Properties predicted by machine learning for possibly hypothetical materials (not first-principles results).

We ran ML-DFT (r2SCAN) on orthorhombic Nb₂In₃BO₁₂ (space group Pbcn) and found that its mean lattice thermal conductivity with one isotope of each element at 300 K by the Boltzmann equation in r2SCAN is 4 W/(m K).

When hexagonal Na₃TaSc₂O₆ (space group P6̄m2) (temperature: 300) is calculated with ML-DFT (r2SCAN), the mean lattice thermal conductivity with one isotope of each element at 300 K by the Boltzmann equation in r2SCAN is 11 W/(m K).

We ran ML-DFT (r2SCAN) on orthorhombic NaMgBrCl₂ (space group Pnma) (temperature: 300) and found that its mean lattice thermal conductivity with one isotope of each element at 300 K by the Boltzmann equation in r2SCAN is 1.2 W/(m K).

We ran ML-DFT (r2SCAN) on hexagonal perovskite Ba₅Ta₄O₁₅ and found that its mean lattice thermal conductivity with one isotope of each element at 300 K by the Boltzmann equation in r2SCAN is 3 W/(m K).

When trigonal K₄AgAuP₂ (space group P3̄1m) is calculated with ML-r2SCAN+rVV10, the mean lattice thermal conductivity with one isotope of each element at 300 K by the Boltzmann equation in r2SCAN is 1.4 W/(m K).

When monoclinic C₃H₅N₇O₂ (space group Cc) (at a temperature of 300 K) is calculated with ML-DFT (r2SCAN), the isotopically pure lattice thermal conductivity is 1.9 W/(m K).

When orthorhombic ZnGa₂Sb₄ (space group Pnma) is calculated with ML-DFT (r2SCAN), the mean lattice thermal conductivity with one isotope of each element at 300 K by the Boltzmann equation in r2SCAN is 4 W/(m K).

When cubic HfNiSn (space group F4̄3m) is calculated with ML-DFT (r2SCAN), the mean lattice thermal conductivity with one isotope of each element at 300 K by the Boltzmann equation in r2SCAN is 20 W/(m K).

We ran ML-r2SCAN+U on MnNi2O4 (space group I41/a) (at 300 K) and found that its isotopically pure lattice thermal conductivity is 27 W/(m K).

When monoclinic Ca₃Al₂O₆ (space group P2₁) (at a temperature of 300 K) is calculated with ML-DFT (r2SCAN), the isotopically pure lattice thermal conductivity is 2.0 W/(m K).

When BaCo3TeAs2O13 (space group P21) (at 300 K) is calculated with ML-r2SCAN+U, the isotopically pure lattice thermal conductivity is 2.6 W/(m K).

When Si3MoSe4S4 (space group Pnnm) (at 300 K) is calculated with ML-r2SCAN+rVV10, the isotopically pure lattice thermal conductivity is 11 W/(m K).

When Ba6CaSn3Te2Se2 (space group P-1) (temperature: 300) is calculated with ML-DFT (r2SCAN), the mean lattice thermal conductivity with one isotope of each element at 300 K by the Boltzmann equation in r2SCAN is 1.5 W/(m K).

When monoclinic Ba₃Sr₃B₄P₈ (space group P2/m) (at a temperature of 300 K) is calculated with ML-r2SCAN+rVV10, the isotopically pure lattice thermal conductivity is 1.4 W/(m K).

We ran ML-r2SCAN+rVV10 on orthorhombic Rb₁₃Ag₂P₅ (space group Cmcm) (temperature: 300) and found that its mean lattice thermal conductivity with one isotope of each element at 300 K by the Boltzmann equation in r2SCAN is 0.5 W/(m K).

When Mg4Co2Ge2Se5S4 (space group P21) (at 300 K) is calculated with ML-DFT (r2SCAN), the isotopically pure lattice thermal conductivity is 5 W/(m K).